Estimates from a network trained on simulations for possibly hypothetical materials.

1. K3Ba3Pa9V3SbTe in P21/m: ML-r2SCAN+rVV10 spin polarisation of the current -5 %
2. Sc6Co5Cu in Immm: ML-DFT (r2SCAN) maximum atomic magnetic moment μ_max 1.25 Bohr magnetons
3. monoclinic Y2Ir2InSn3 in Cm: ML-DFT (r2SCAN) largest intraband plasma frequency 4.20 eV
4. monoclinic Ca3C3Te in Cc: ML-DFT (r2SCAN) predicted lowest direct bandgap 1.64 eV